# ML estimates for known or invented materials

KRbGeSe2S (space group C2/m) / ML-r2SCAN+rVV10 / m_e*: 0.93 mₑ
CrTe4 (space group P4/nbm) / ML-HSE / predicted VBM–CBM gap: 0.00 eV